Estimated by a model fitted to DFT

hexagonal Si3N4(10-10) on cubic TlBr(110); ML-r²SCAN+rVV10; interfacial work of separation 1.02 J m⁻²
tetragonal FePt(001) on MgCu2-type HfMo2(111); ML-r²SCAN+rVV10; interfacial work of separation 5.22 J m⁻²
orthorhombic WP2(021) on TiAl3-type NbGa3(101); ML-r²SCAN+rVV10; interfacial work of separation 2.24 J m⁻²
orthorhombic Ru5Si3(100) on PbFCl-type LaSF(001); ML-r²SCAN+rVV10 (remark: this method failed a lab check: work of separation); interfacial work of separation 1.75 J m⁻²
cubic SrTiO3(100) on trigonal MgBe2N2(10-11); ML-r²SCAN+rVV10; interfacial work of separation 1.04 J m⁻²
tetragonal Hf2Si(001) on cubic Mg3NF3(100); ML-r²SCAN+rVV10 (remark: this method failed a lab check: work of separation); interfacial work of separation 1.87 J m⁻²
cubic VN(100) on CrB-type TaB(010); ML-r²SCAN+rVV10; interfacial work of separation 3.5 J m⁻²
tetragonal MoB(001) on tetragonal Cu2CdSnS4(001); ML-r²SCAN+rVV10 (remark: this method failed a lab check: work of separation); interfacial work of separation 1.02 J m⁻²
rhombohedral Bi(01-12) on hexagonal Ti(10-10); ML-r²SCAN+rVV10; interfacial work of separation 2.41 J m⁻²
cubic LaPd3(110) on cubic FeCo(110); ML-r²SCAN+rVV10; interfacial work of separation 3.35 J m⁻²
cubic FeNi3(110) on tetragonal Zr3GeO8(001); ML-r²SCAN+rVV10 (remark: this method failed a lab check: work of separation); interfacial work of separation 1.98 J m⁻²
P63/mmc PdTe(10-10) on Pm-3m YPd3(110); ML-r²SCAN+rVV10; interfacial work of separation 2.46 J m⁻²
orthorhombic ScAlO3(110) on trigonal BaMg2Sb2(10-11); ML-r²SCAN+rVV10; interfacial work of separation 1.12 J m⁻²
rhombohedral Ni3Se2(10-11) on body-centered cubic Nb(110); ML-r²SCAN+rVV10; interfacial work of separation 3.09 J m⁻²
hexagonal Ti2AlC(0001) on orthorhombic ZnSb(010); ML-r²SCAN+rVV10 (remark: this method failed a lab check: work of separation); interfacial work of separation 2.95 J m⁻²
trigonal CdAs2O6(10-11) on tetragonal HgCdTe2(100) [zincblende (110)]; ML-r²SCAN+rVV10; interfacial work of separation 0.48 J m⁻²